Cu(001) on NaF(110) (rock salt structure) / ML-r2SCAN+rVV10 (remark: this method failed a lab check) / Young–Dupré contact angle 135 deg
interface between Ni(001) and Al-terminated Ti<sub>2</sub>AlC(0001) / ML-r2SCAN+rVV10 (remark: this method failed a lab check) / Young–Dupré contact angle 54 deg
interface between Re(0001) and Sc-terminated ScB<sub>2</sub>(0001) / ML-r2SCAN+rVV10 (remark: this method failed a lab check) / Young–Dupré contact angle 74 deg
interface between Al<sub>3</sub>Sc(111) and Mo-terminated Mo<sub>2</sub>B(001) / ML-r2SCAN+rVV10 (remark: this method failed a lab check) / Young–Dupré contact angle 0 deg